Surrogate-model predictions

Crystal	Functional	Remark	Ideal work of separation [J m⁻²]
Cmcm ScSi(010) on P4/mmm FeNi(100)	ML-r2SCAN+rVV10	-	3.61
P4/nmm CuMnAs(100) on Pnma MoO3(100)	ML-r2SCAN+rVV10	this method failed a lab check: work of separation	1.38
tetragonal Ta2Ni(110) on hexagonal CaAgP(10-10)	ML-r2SCAN+rVV10	this method failed a lab check: work of separation	3.1
P-AuBr(001) on orthorhombic SrSnO3(010)	ML-r2SCAN+rVV10	-	0.41
orthorhombic CrB(111) on rhombohedral RbDyS2(10-11)	ML-r2SCAN+rVV10	this method failed a lab check: work of separation	1.04
CuAu(101) on LiNbO3(11−20) (lithium niobate structure)	ML-r2SCAN+rVV10	this method failed a lab check: a work of adhesion's change between two substrates	1.05
orthorhombic Pt2Ge3(100) on cubic Mg2Ge(110)	ML-r2SCAN+rVV10	this method failed a lab check: work of separation	1.91
face-centered cubic Au(111) on orthorhombic Ca3VN3(100)	ML-r2SCAN+rVV10	this method failed a lab check: work of separation	1.25
rutile-type IrO2(101) on hexagonal Nb2AlC(0001)	ML-r2SCAN+rVV10	-	5.83
cubic CoGa(110) on L12 ScRh3(100)	ML-r2SCAN+rVV10	-	4.12
Ba(110)/MgGa2O4(001) interface	ML-r2SCAN+rVV10	this method failed a lab check: a work of adhesion's change between two substrates	1.17
cubic ZrMo2(111) on tetragonal TiSb2(112)	ML-r2SCAN+rVV10	-	3.98